1. film of Nb(100) on MoO₃(100): ML-r2SCAN+rVV10 (remark: this method failed a lab check) work of separation 4.09 J/m²